Estimated by a model fitted to DFT

| Crystal | Functional | Remark | Work of separation [J/m²] |
|---|---|---|---|
| Cd(0001) on KBr(001) | ML-r2SCAN+rVV10 | this method failed a lab check: a work of adhesion's change between two substrates | 0.3 |
| Cmcm LaRh(010)/R-3m Ca2PI(10-14) junction | ML-r2SCAN+rVV10 | this method failed a lab check: work of separation | 0.7 |
| I41md NbAs(001)/P-6m2 ZrTe(10-10) junction | ML-r2SCAN+rVV10 | - | 2.27 |
| Pbcn Mo2C(010) on P-31c Ti3O(10-10) | ML-r2SCAN+rVV10 | - | 5.94 |
| Pm-3n Cr3Si(110) on P63/mmc Nb2GaC(10-10) | ML-r2SCAN+rVV10 | - | 4.22 |
| Pnma Co2Si(101)/R-3m RbSmS2(10-14) junction | ML-r2SCAN+rVV10 | this method failed a lab check: work of separation | 1.56 |
| Pm-3m ScAl3(100) on P63/mmc Ti3Al(0001) | ML-r2SCAN+rVV10 | - | 3.49 |
| P-6m2 NbN(10-11) on Cmcm ZrSi(010) | ML-r2SCAN+rVV10 | - | 3.37 |
| P3121 IrGe4(10-11)/I41/amd LuPO4(110) junction | ML-r2SCAN+rVV10 | this method failed a lab check: work of separation | 0.45 |
| Ce(001) on LiNbO3(11−20) (lithium niobate structure) | ML-r2SCAN+rVV10 | this method failed a lab check: a work of adhesion's change between two substrates | 2.12 |
| Fm-3m PrH2(110)/P63/m Nb3Se4(10-10) junction | ML-r2SCAN+rVV10 | - | 1.42 |
| Fm-3m DyH2(110)/Cmcm MgTi2O5(001) junction | ML-r2SCAN+rVV10 | this method failed a lab check: work of separation | 1.77 |
| Pm-3m ScRh3(100)/P6/mmm FeSn(0001) junction | ML-r2SCAN+rVV10 | - | 4.37 |
| R-3c LaCuO3(01-12)/Pnma Sr2Sn(001) junction | ML-r2SCAN+rVV10 | this method failed a lab check: work of separation | 3.8 |
| I4/mcm Zr2Ni(110) on I4/mmm TaNi2(112) | ML-r2SCAN+rVV10 | - | 4.74 |
| P63/mmc Ti3SiC2(0001)/P4/mcc NbTe4(111) junction | ML-r2SCAN+rVV10 | - | 3.01 |
| P63/mmc VP(10-10) on Pm-3m ZrRh3(100) | ML-r2SCAN+rVV10 | - | 4.3 |
| P63/mmc Sr(10-11) on P63/mmc Cd(0001) | ML-r2SCAN+rVV10 | - | 1.22 |
| Fm-3m Cu(111)/Fm-3m MgSe(100) junction | ML-r2SCAN+rVV10 | this method failed a lab check: work of separation | 1.01 |
| Imma BaAg2(011)/F-43m ScNiBi(100) junction | ML-r2SCAN+rVV10 | this method failed a lab check: work of separation | 1.32 |
| CuZn(110) on VN(001) | ML-r2SCAN+rVV10 | this method has passed no lab check, and failed one on pairs that react | 1.55 |
| P6/mmm VB2(10-12)/I4/mmm Ba2ZrO4(001) junction | ML-r2SCAN+rVV10 | this method failed a lab check: work of separation | 1.35 |
| P21/c Ag2SiS3(001) on Pnma Ca2Si(100) | ML-r2SCAN+rVV10 | - | 1.66 |
| Fd-3m LaPt2(100) on P63/mmc PtSb(10-10) | ML-r2SCAN+rVV10 | - | 2.48 |